Machine-learning estimates, not calculations

Compound	Functional	Remark	Result
AlGaN$_{2}$(100) [wurtzite (11-20)] covered by YMg(110)	ML-r²SCAN+rVV10	this method failed a lab check: work of separation	work of separation per unit area 2.5 J m⁻²
anti-CdI2-structured Ta$_{2}$C(01$\bar{1}$1)/CoAl(110) interface	ML-r²SCAN+rVV10	this method has passed no lab check, and failed one on pairs that react	interface separation energy 3.77 J m⁻²
Fd-3m LaPt2(111) on F-43m ZnS(110)	ML-r²SCAN+rVV10	this method failed a lab check: work of separation	work of separation per unit area 1.59 J m⁻²
C2/m Pt3Si(11-1) on Pm-3m SrHg(100)	ML-r²SCAN+rVV10	-	work of separation per unit area 2.7 J m⁻²
P6222 NbSi2(10-11) on R-3m Pt2Te3(0001)	ML-r²SCAN+rVV10	-	work of separation per unit area 1.3 J m⁻²
P-3m1 PtSe2(0001) on Cmcm KCuO2(110)	ML-r²SCAN+rVV10	this method failed a lab check: work of separation	work of separation per unit area 0.27 J m⁻²
C2/m Pt3Si(110) on Fm-3m Co2FeAl(100)	ML-r²SCAN+rVV10	-	work of separation per unit area 3.98 J m⁻²
olivine-structured BeAl$_{2}$O$_{4}$(100)/Ni(111) interface	ML-r²SCAN+rVV10	this method failed a lab check: a work of adhesion's change between two substrates	interface separation energy 1.8 J m⁻²
CuAl2-structured Ta$_{2}$Si(101)/Al(111) interface	ML-r²SCAN+rVV10	this method has passed no lab check, and failed one on pairs that react	interface separation energy 3.15 J m⁻²
AlN(11$\bar{2}$0) covered by NbSi$_{2}$(0001)	ML-r²SCAN+rVV10	this method failed a lab check: work of separation	work of separation per unit area 2.29 J m⁻²
TiO$_{2}$(112) (I4$_{1}$/amd) covered by Cu$_{3}$Au(110)	ML-r²SCAN+rVV10	this method failed a lab check: work of separation	work of separation per unit area 0.87 J m⁻²
NiSi(001) covered by V$_{3}$B$_{4}$(110)	ML-r²SCAN+rVV10	-	work of separation per unit area 3.33 J m⁻²
ZnGeO$_{3}$(0001) covered by TeO$_{2}$(101)	ML-r²SCAN+rVV10	-	work of separation per unit area 0.93 J m⁻²
SrMoO$_{4}$(001) covered by Si$_{3}$Ge(112) [diamond structure (110)]	ML-r²SCAN+rVV10	-	work of separation per unit area 0.82 J m⁻²
PbSe(100) covered by ScPdSb(110)	ML-r²SCAN+rVV10	-	work of separation per unit area 1.23 J m⁻²
cubic ZnS(110) covered by Bi$_{2}$MgO$_{6}$(110)	ML-r²SCAN+rVV10	-	work of separation per unit area 1.36 J m⁻²
wolframite-structured ZnWO$_{4}$(010)/Ce(111) interface	ML-r²SCAN+rVV10	this method failed a lab check: a work of adhesion's change between two substrates	interface separation energy 2.04 J m⁻²
Fd-3m Ge(100) on I4/mmm Th2N2Te(102)	ML-r²SCAN+rVV10	-	work of separation per unit area 1.45 J m⁻²
ZrTe$_{3}$(001) covered by Al(100)	ML-r²SCAN+rVV10	-	work of separation per unit area 0.59 J m⁻²
Lu$_{2}$O$_{3}$(110) covered by NdAlO$_{3}$(11$\bar{2}$0)	ML-r²SCAN+rVV10	-	work of separation per unit area 1.71 J m⁻²
TaC(100) covered by YB$_{4}$(001)	ML-r²SCAN+rVV10	-	work of separation per unit area 2.34 J m⁻²
NbRuSb(100) covered by RuAl(100)	ML-r²SCAN+rVV10	this method failed a lab check: work of separation	work of separation per unit area 3.75 J m⁻²
Pm-3m MgPd(111) on Fm-3m Co2MnSi(110)	ML-r²SCAN+rVV10	-	work of separation per unit area 2.97 J m⁻²
InAs(110) covered by HfSe$_{3}$(001)	ML-r²SCAN+rVV10	-	work of separation per unit area 0.25 J m⁻²